Task: estimate the ML-r²SCAN and r²SCAN+rVV10 result for Cu2MgSnS4 in P21/m.
Answer: ε(0) 11